Calculated results with some random noise added

approximate HSE06 run on HfSiO4 [I41/amd], B on Si's site next to Si on Hf's site finished: binding energy (positive if they attract) (B_Si(0) + Si_Hf(0) → B_Si–Si_Hf(0)) = 0.99 eV
approximate HSE06 run on HfZrO4 [Pc], magnesium at a hafnium site beside a C_O substitution, an ordered alloy (remark: the host may rearrange around C_O(+4)) finished: binding energy with the Fermi level at mid-gap = 3.2 eV
approximate HSE06 run on wurtzite GaN, single Sn atom replacing Ga as a nearest neighbour of Sn occupying one Ga site finished: binding energy associated with Sn_Ga(+1) + Sn_Ga(+1) + e⁻ → Sn_Ga–Sn_Ga(+1) = -0.37 eV
approximate HSE06 run on β-Ga2O3, Li on the Ga site next to a missing O atom finished: fixed-charge binding energy for Li_Ga(0) + v_O(+2) → Li_Ga–v_O(+2) = 1.09 eV
approximate HSE06 run on zircon, ZrSiO4, F_O-V_Zr pair (remark: the host may rearrange around F_O–v_Zr(+2); a lower state of F_O–v_Zr(+2) may be missing; the host may rearrange around v_Zr(+1); a lower state of v_Zr(+1) may be missing) finished: equilibrium binding energy at the valence band's top = 0.86 eV
approximate HSE06 run on monoclinic HfO2 [P21/c], complex of substitutional In on the Hf sublattice and substitutional N on the O sublattice finished: binding energy when E_F lies at mid-gap = -0.35 eV
approximate HSE06 run on rock-salt MgO, Sc_Mg-H_i pair finished: charge-neutral pair binding energy = 3.39 eV
approximate HSE06 run on zinc-blende InP, nearest-neighbour pair of the Se_P substitutional defect and one H atom in an interstitial position finished: binding energy for all-neutral constituents = 0.58 eV
approximate HSE06 run on diamond cubic Si [Fd-3m], Al_Si-Si_i complex (remark: Al_Si–Si_i(+2) has rearranged away from the named sites) finished: stabilization energy of the pair in Al_Si(-1) + Si_i(+2) + h⁺ → Al_Si–Si_i(+2) = 2.04 eV
approximate HSE06 run on Cu2O [Pn-3m], substitutional Na on the Cu sublattice paired with interstitial H finished: binding energy (positive if they attract) (Fermi level at the valence band's top) = 0.2 eV
approximate HSE06 run on zinc-blende GaAs [F-43m], indium replacing a gallium atom paired with a silicon atom occupying an arsenic site (remark: In_Ga–Si_As(0) may not be converged) finished: energy lowering upon pairing, In_Ga(0) + Si_As(-1) + h⁺ → In_Ga–Si_As(0) = -0.17 eV
approximate HSE06 run on 4H-SiC, Ge in place of one Si atom paired with Ge in place of one Si atom finished: fixed-charge binding energy (q = 0) = -0.06 eV